# Machine-learning estimates for possibly hypothetical materials (not first-principles results)

When BiIr₂SeBr₇ [#108] is calculated with ML-r2SCAN+rVV10, the electron mass parallel to the c-axis is 1.77 m0. When KMgPO4 [Pnma] is calculated with ML-r2SCAN meta-GGA, the electron mass parallel to the c-axis is 0.50 m0. We ran ML-r2SCAN+U on Co2Mn2O5 [Cccm] and found that its electron mass parallel to the c-axis is 1.36 m0. We ran ML-r2SCAN meta-GGA on Cs₂YbP₄O₁₂ [#82] and found that its electron mass parallel to the c-axis is 0.53 m0. When CaYO(SnO₄) [#15] is calculated with ML-r2SCAN+U, the electron mass parallel to the c-axis is 2.15 m0. We ran ML-r2SCAN+U on Ca₂Nb₂O₇ (calcium pyroniobate) [#36] and found that its electron mass parallel to the c-axis is 2.9 m0. We ran ML-r2SCAN+rVV10 on barium silver indium telluride (Ba₂AgInTe₅) [#36] and found that its electron mass parallel to the c-axis is 0.57 m0. We ran ML-r2SCAN+U on NiGaVO4 [Imma] and found that its electron mass parallel to the c-axis is 5.7 m0. We ran ML-r2SCAN meta-GGA on (NH4)2SiF6 [I4/m] and found that its electron mass parallel to the c-axis is 0.58 m0. When potassium rubidium zinc arsenide (KRbZn₂As₂) [#164] is calculated with ML-r2SCAN+rVV10, the electron mass parallel to the c-axis is 0.34 m0. When ordered Hf₀.₈₇₅Zr₀.₁₂₅O₂ [#111] is calculated with ML-r2SCAN meta-GGA, the electron mass parallel to the c-axis is 2.62 m0. When aluminum niobium oxide (Al₃NbO₆) [#166] is calculated with ML-r2SCAN meta-GGA, the electron mass parallel to the c-axis is 7.4 m0. We ran ML-r2SCAN meta-GGA on rubidium aluminum titanium oxide (RbAlTiO₄) [#44] and found that its electron mass parallel to the c-axis is 12.5 m0. When KLiB₂H₆I₂ [#147] is calculated with ML-r2SCAN+rVV10, the electron mass parallel to the c-axis is 1.19 m0. When potassium yttrium gallium bromide (K₂YGaBr₆) [#146] is calculated with ML-r2SCAN+rVV10, the electron mass parallel to the c-axis is 1.45 m0. When MgPAsO₆ [#163] is calculated with ML-r2SCAN meta-GGA, the electron mass parallel to the c-axis is 0.77 m0. We ran ML-r2SCAN meta-GGA on AcKOS [R-3m] and found that its electron mass parallel to the c-axis is 0.67 m0. We ran ML-r2SCAN+rVV10 on Ti₈H₁₈BrLiP₂O₄ [#43] and found that its electron mass parallel to the c-axis is 3.7 m0. When LaZn₄Re₄Bi₃O₂₄ [#18] is calculated with ML-r2SCAN meta-GGA, the electron mass parallel to the c-axis is 5.7 m0. We ran ML-r2SCAN meta-GGA on KNp₂O₅F [#123] and found that its electron mass parallel to the c-axis is 6.6 m0. When strontium calcium vanadium oxide (SrCaV₂O₇) [#62] is calculated with ML-r2SCAN meta-GGA, the electron mass parallel to the c-axis is 7.9 m0. When Sr₂As₂O₇ (strontium pyroarsenate) [#34] is calculated with ML-r2SCAN meta-GGA, the electron mass parallel to the c-axis is 0.51 m0. We ran ML-r2SCAN+rVV10 on Cs₃KNa₂Bi₂ intermetallic [#156] and found that its electron mass parallel to the c-axis is 0.145 m0. We ran ML-r2SCAN+rVV10 on CsRbZn2As2 [P-3m1] and found that its electron mass parallel to the c-axis is 0.38 m0.